Machine-learning estimates, not calculations

Compound, Functional, Remark, Ideal work of separation [J m⁻²]
P63/mmc Ti2GaN(10-10) on P42/mnm MgF2(100), ML-predicted r2SCAN+rVV10, this method failed a lab check: work of separation, 0.81